Estimates, from a fitted model

For each compound: ML-estimated volume per atom V₀ [Å³]; ML-estimated Debye characteristic temperature [K]
barium europium selenide (Ba₀.₆Eu₀.₄Se): 33.3 205
Mg₃P₀.₁₆As₁.₈₄: 22.8 336
Cu₃Li₂Si₄O₁₂: 11.14 504
Tl₃Mn₃Ca₄CO₁₅: 12.74 363
rubidium mercury iodide (Rb₄HgI₆): 45.0 92.9
lithium titanium vanadium fluoride (LiTiVF₆): 11.54 446
HP6N5O: 14.29 420
BaTi6S8: 18.39 405
zinc manganese fluoride (ZnMnF₆) (R3̄, no. 148): 11.90 382
GdGe₄Al₈: 18.78 362
SnSb₂S₆F₂: 23.1 210
Y₄Gd₄Li₆Ge₂O₁₉: 12.15 464
EuSiS₃: 23.4 271
intermetallic ErCuSn: 21.0 310
Al₂GeBr₈: 33.5 120
strontium silver phosphide (Sr₂Ag₆P₅): 19.93 228
Fe2TeH2SeO9: 11.73 365
nickel silver nitride (Ni₃AgN): 11.08 340
Mg6In3Bi3Sb2S18: 22.6 257
ZnSrSi₂O₆: 11.88 512
Ba₀.₇Sr₀.₃Tm₆Ge₇O₂₄ (P2₁/m, no. 11): 13.75 409
cobalt chromium carbide (Co₂CrC₃): 8.71 638
BaSb₂S₆: 26.7 200
intermetallic Mo₀.₉Nb₀.₁: 15.72 440